Estimates for ideal, clean interfaces

{"formula": "Pm-3m LuPd (110)/Pm-3m ZrRu (100) stack", "xc": "surrogate r²SCAN+rVV10", "work of separation (WoS) [J m⁻²]": 4.06}
{"formula": "R-3c Ni3C (01-12)/Fm-3m Li3Sb (110) stack", "xc": "surrogate r²SCAN+rVV10", "remark": "this method failed a lab check: work of separation", "work of separation (WoS) [J m⁻²]": 2.32}
{"formula": "F-43m BP (110)/Cmcm La3TaO7 (001) stack", "xc": "surrogate r²SCAN+rVV10", "work of separation (WoS) [J m⁻²]": 0.87}
{"formula": "Pm-3m LaMg (100)/F-43m GaSb (100) stack", "xc": "surrogate r²SCAN+rVV10", "remark": "this method failed a lab check: work of separation", "work of separation (WoS) [J m⁻²]": 2.51}
{"formula": "Fm-3m Fe3Si (100)/Pnnm In4Se3 (010) stack", "xc": "surrogate r²SCAN+rVV10", "remark": "this method failed a lab check: work of separation", "work of separation (WoS) [J m⁻²]": 1.62}
{"formula": "R-3 Pd20Te7 (11-20)/Pnma Ni2Si (100) stack", "xc": "surrogate r²SCAN+rVV10", "work of separation (WoS) [J m⁻²]": 3.12}
{"formula": "Fm-3m Al (111)/Fm-3m Cs2PtCl6 (100) stack", "xc": "surrogate r²SCAN+rVV10", "remark": "this method failed a lab check: work of separation", "work of separation (WoS) [J m⁻²]": 0.21}
{"formula": "Fm-3m PrH2 (110)/Pm-3m PaIr3 (110) stack", "xc": "surrogate r²SCAN+rVV10", "work of separation (WoS) [J m⁻²]": 3.78}
{"formula": "P6_3/mmc TiSe (10-10)/Pnnm Pd2B (010) stack", "xc": "surrogate r²SCAN+rVV10", "work of separation (WoS) [J m⁻²]": 1.37}
{"formula": "Cmce BaB2Se6(001) on F-43m ZnS(110)", "xc": "surrogate r²SCAN+rVV10", "work of separation (WoS) [J m⁻²]": 0.27}
{"formula": "P6_3/mcm Ti5Si3 (10-10)/Ia-3 Y2O3 (110) stack", "xc": "surrogate r²SCAN+rVV10", "remark": "this method failed a lab check: work of separation", "work of separation (WoS) [J m⁻²]": 2.22}
{"formula": "P2_1/m HfS3 (001)/Fm-3m Na2S (110) stack", "xc": "surrogate r²SCAN+rVV10", "work of separation (WoS) [J m⁻²]": 0.31}
{"formula": "Fm-3m ThN(110) on P63mc ZnO(11-20)", "xc": "surrogate r²SCAN+rVV10", "remark": "this method failed a lab check: work of separation", "work of separation (WoS) [J m⁻²]": 2.72}
{"formula": "Fd-3m HfW2 (100)/Cmcm HfGe2 (010) stack", "xc": "surrogate r²SCAN+rVV10", "work of separation (WoS) [J m⁻²]": 4.74}
{"formula": "P6_3/mmc Pt2Si3 (10-10)/Fm-3m BaO (100) stack", "xc": "surrogate r²SCAN+rVV10", "remark": "this method failed a lab check: work of separation", "work of separation (WoS) [J m⁻²]": 1.47}
{"formula": "Pm-3m LaPb3 (111)/R-3m MoB2 (10-11) stack", "xc": "surrogate r²SCAN+rVV10", "work of separation (WoS) [J m⁻²]": 2.53}